Estimates, from a fitted model

ML-estimated electron affinity χ [eV]
Zn1.16Sn0.84N2 is 4.12
H5PbC2IN6O is 3.42
InNa6P3 is 2.42
NaI0.75Br0.25 [Fm-3m, no. 225] is 1.08
Zn0.25Cd0.75Se is 4.68
Sc0.54Ga0.46N is 1.96